A fitted model's guesses (not first-principles results):

Ta (space group Im-3m), dilute V solute / ML-DFT-r2SCAN / solution energy referenced to the solute's elemental chemical potential 0.31 eV